Q: What does ML-r2SCAN+rVV10 give for Fr3Nb2Br9 [P63/mmc]?
A: The average electron effective mass is 11 m₀.

Q: What does ML-r2SCAN meta-GGA give for Pb2GaSbS5 [Cmc21]?
A: The average electron effective mass is 0.4 m₀.

Task: estimate the ML-r2SCAN+rVV10 result for C26H36Cd2As2Se6 [P-1].
Answer: average electron effective mass 3 m₀

Q: What does ML-HSE06 with spin–orbit coupling give for Na2TiS3 [Imm2]?
A: The average electron effective mass is 1.5 m₀.

Q: What does ML-r2SCAN+rVV10 give for TiTl2Sb3I8Cl7 [Immm]?
A: The average electron effective mass is 2.2 m₀.

Q: What does ML-r2SCAN+U give for Li2Al2BiSbO8 [Cm]?
A: The average electron effective mass is 0.7 m₀.

Task: estimate the ML-r2SCAN+rVV10 result for Hg3PuTe2F6 [P1].
Answer: average electron effective mass 20 m₀

Q: What does ML-r2SCAN meta-GGA give for K2Ge(IO3)6 [R-3]?
A: The average electron effective mass is 1.4 m₀.

Q: What does ML-r2SCAN meta-GGA give for SrHgF4 [C2/c]?
A: The average electron effective mass is 0.6 m₀.

Q: What does ML-r2SCAN+rVV10 give for CsAgAsP2 [Fmmm]?
A: The average electron effective mass is 0.5 m₀.

Q: What does ML-r2SCAN+rVV10 give for LaAlTe2 [R-3m]?
A: The average electron effective mass is 0.5 m₀.

Q: What does ML-r2SCAN+rVV10 give for PdC8H16O4Au [I4]?
A: The average electron effective mass is 6 m₀.

Q: What does ML-r2SCAN+rVV10 give for ordered In0.25Al0.75S [P63/mmc]?
A: The average electron effective mass is 0.6 m₀.

Q: What does ML-r2SCAN+rVV10 give for MgLaAgTe3 [Cmcm]?
A: The average electron effective mass is 0.6 m₀.

Q: What does ML-r2SCAN meta-GGA give for SrHSbO4·H2O [Pbca]?
A: The average electron effective mass is 0.5 m₀.

Task: estimate the ML-r2SCAN+rVV10 result for TcCd7As16 [I222].
Answer: average electron effective mass 1.2 m₀

Task: estimate the ML-r2SCAN+rVV10 result for BH22C12N4 [P-4m2].
Answer: average electron effective mass 5 m₀

Q: What does ML-r2SCAN meta-GGA give for CaYAlO4 [Pnma]?
A: The average electron effective mass is 0.5 m₀.

Task: estimate the ML-r2SCAN meta-GGA result for LuGa3(BO3)4 [C2].
Answer: average electron effective mass 0.5 m₀

Task: estimate the ML-r2SCAN meta-GGA result for C18H18SiSn [P1].
Answer: average electron effective mass 4 m₀

Q: What does ML-r2SCAN+rVV10 give for H15C14O28F15 [P-1]?
A: The average electron effective mass is 14 m₀.

Task: estimate the ML-HSE06 with spin-orbit coupling where it matters, over all directions result for Tl3YCl6 [C2].
Answer: average electron effective mass 0.8 m₀

Task: estimate the ML-r2SCAN meta-GGA result for RbYMo2O8 [P-3m1].
Answer: average electron effective mass 1.7 m₀

Task: estimate the ML-r2SCAN+U result for Rb15Na3P10H2O40 [P-3m1].
Answer: average electron effective mass 0.6 m₀

Q: What does ML-r2SCAN meta-GGA give for KBaAuTe [P21]?
A: The average electron effective mass is 0.5 m₀.

Task: estimate the ML-r2SCAN meta-GGA result for Pu2Ni4O11Cl2 [P-1].
Answer: average electron effective mass 7 m₀

Q: What does ML-r2SCAN meta-GGA give for Cs5Eu2Ge4O13F [P21/m]?
A: The average electron effective mass is 32 m₀.

Task: estimate the ML-r2SCAN meta-GGA result for Rb2Ca(SeO3)2 [I41/a].
Answer: average electron effective mass 2.3 m₀

Task: estimate the ML-r2SCAN meta-GGA result for RbYbCuH4 [P21/m].
Answer: average electron effective mass 0.9 m₀

Task: estimate the ML-r2SCAN+U result for Sr2SnO4 [I4/mmm].
Answer: average electron effective mass 0.4 m₀

Task: estimate the ML-r2SCAN meta-GGA result for Na2Cd(SO4)2 [R-3m].
Answer: average electron effective mass 0.5 m₀

Task: estimate the ML-r2SCAN meta-GGA result for Rb3IO5 [P4/nmm].
Answer: average electron effective mass 0.6 m₀